Estimates for ideal, clean interfaces

Compound & Functional & Remark & Work of separation [J/m²] \\
\hline
R3c ZnSnO3(11-20) on P42/mnm MgF2(100) & ML-r2SCAN+rVV10 & - & 2.08 \\
RbI(110) (Fm$\bar{3}$m)/Cs$_2$O(0001) (R$\bar{3}$m) interface & ML-r2SCAN+rVV10 & - & 0.18 \\
Nb$_3$Ge(100) (Pm$\bar{3}$n)/ScS(100) (Fm$\bar{3}$m) interface & ML-r2SCAN+rVV10 & - & 2.02 \\
Fm-3m Mg2Ge(111) on P63mc CdSe(0001)A & ML-r2SCAN+rVV10 & - & 1.08 \\
P4/mmm CuAu(110) on Pm-3m ZrRu(110) & ML-r2SCAN+rVV10 & - & 3.46 \\
ScB$_{12}$(110) (Fm$\bar{3}$m)/Cu(100) (Fm$\bar{3}$m) interface & ML-r2SCAN+rVV10 & - & 3.81 \\
ScAl$_3$(100) (Pm$\bar{3}$m)/MnAs(10$\bar{1}$0) (P6$_3$/mmc) interface & ML-r2SCAN+rVV10 & - & 1.75 \\
Ni(110) (Fm$\bar{3}$m)/V(111) (Im$\bar{3}$m) interface & ML-r2SCAN+rVV10 & - & 5.36 \\
P63/mmc Ti2AlN(10-10) on I41/amd ZrSiO4(100) & ML-r2SCAN+rVV10 & this method failed a lab check: work of separation & 0.88 \\
Ti$_2$AlC(0001) (P6$_3$/mmc)/Cr$_5$B$_3$(101) (I4/mcm) interface & ML-r2SCAN+rVV10 & - & 5.23 \\
CaMg$_2$As$_2$(10$\bar{1}$1) (P$\bar{3}$m1)/Rb$_2$P$_3$(111) (Fmmm) interface & ML-r2SCAN+rVV10 & - & 0.49 \\
BaGeO$_3$(001) (P2$_1$2$_1$2$_1$)/Na$_2$HgO$_2$(001) (I4/mmm) interface & ML-r2SCAN+rVV10 & - & 0.48 \\
Pt$_3$Si(11$\bar{1}$) (C2/m)/Ir(111) (Fm$\bar{3}$m) interface & ML-r2SCAN+rVV10 & - & 4.14 \\
BiSe$_2$(10$\bar{1}$) (C2/m)/PbF$_4$(001) (I4/mmm) interface & ML-r2SCAN+rVV10 & - & 1.85 \\
PdCoO$_2$(01$\bar{1}$2) (R$\bar{3}$m)/TiO$_2$(100) (P4$_2$/mnm) interface & ML-r2SCAN+rVV10 & this method failed a lab check: work of separation & 0.73 \\
Pm-3n Nb3Sn(111) on Fm-3m DyH2(111) & ML-r2SCAN+rVV10 & - & 2.21 \\
NdPt$_2$(110) (Fd$\bar{3}$m)/CaSnO$_3$(100) (Pnma) interface & ML-r2SCAN+rVV10 & this method failed a lab check: work of separation & 2.47 \\
Bi$_2$Ru$_2$O$_7$(111) (Fd$\bar{3}$m)/RbHoS$_2$(0001) (R$\bar{3}$m) interface & ML-r2SCAN+rVV10 & this method failed a lab check: work of separation & 0.41 \\
La(111)/CaMoO$_4$(112) & ML-r2SCAN+rVV10 & this method failed a lab check: a work of adhesion's change between two substrates & 1.68 \\
LaPt$_2$(100) (Fd$\bar{3}$m)/Pt$_2$Si(100) (I4/mmm) interface & ML-r2SCAN+rVV10 & - & 2.87 \\
TbHg(110) (Pm$\bar{3}$m)/Ni$_3$C(11$\bar{2}$3) (R$\bar{3}$c) interface & ML-r2SCAN+rVV10 & - & 3.46 \\
BN(0001) (P6$_3$/mmc)/ZnS(111)B (F$\bar{4}$3m) interface & ML-r2SCAN+rVV10 & - & 0.36 \\
Ta$_5$B$_6$(010) (Cmmm)/ZrPtGe(001) (Pnma) interface & ML-r2SCAN+rVV10 & - & 3.86 \\
Au(100) (Fm$\bar{3}$m)/YAg(110) (Pm$\bar{3}$m) interface & ML-r2SCAN+rVV10 & - & 3.03 \\
TbNiSb(100) (F$\bar{4}$3m)/BaHBr(001) (P4/nmm) interface & ML-r2SCAN+rVV10 & - & 0.84 \\
WC(10$\bar{1}$0) (P$\bar{6}$m2)/Pt(110) (Fm$\bar{3}$m) interface & ML-r2SCAN+rVV10 & - & 4.83 \\
Zr$_3$O(0001) (R$\bar{3}$c)/Ni$_3$Ge(111) (Pm$\bar{3}$m) interface & ML-r2SCAN+rVV10 & - & 4.41 \\
ZrSiS(001) (P4/nmm)/Bi$_{12}$GeO$_{20}$(100) (I23) interface & ML-r2SCAN+rVV10 & this method failed a lab check: work of separation & 0.67 \\
Ta(110) (Im$\bar{3}$m)/MgI$_2$(0001) (P$\bar{3}$m1) interface & ML-r2SCAN+rVV10 & this method failed a lab check: work of separation & 0.29 \\
Pm-3m YAg(100) on P41212 SiO2(001) & ML-r2SCAN+rVV10 & this method failed a lab check: work of separation & 3.41 \\
Th(111) (Fm$\bar{3}$m)/FeAs$_2$(001) (Pnnm) interface & ML-r2SCAN+rVV10 & this method failed a lab check: work of separation & 3.33 \\
ThRh$_3$(110) (Pm$\bar{3}$m)/HfO$_2$(110) (Pca2$_1$) interface & ML-r2SCAN+rVV10 & this method failed a lab check: work of separation & 2.1 \\